Approximate values: calculated results with some random noise added.

The approximate r2SCAN+rVV10 with HSE06 band edges prediction for the ΦBn of a TiGe2 (010) contact to Ag2BaS2 (0001) (remark: this method failed a lab check: a barrier's change between two metals on one substrate) is 0.6 eV.
The approximate r2SCAN prediction for the activation barrier for 3D migration (upper bound) of migration of the Ge_La–v_La pair in La2O3 (lanthanum sesquioxide) (P-3m1, hexagonal, doubly negative) (remark: The lowest form's or the saddle's largest moves, in the smaller cell and then in HSE06, add up to over 0.8 Å, so HSE06's value is less sure) is 2.81 eV.
The value we adopt for the approximate r2SCAN+rVV10 with HSE06 band edges ΔEc (PtTeSe relative to MoTeS) of a vertical PtTeSe/MoTeS heterostructure of monolayers is about 0.22 eV.
If you need the single-vacancy formation energy for Ti migration by the vacancy mechanism in Ir (Fm-3m, fcc, on Ir's site, paired with a vacancy of Ir), approximate r2SCAN gives about 1.38 eV.
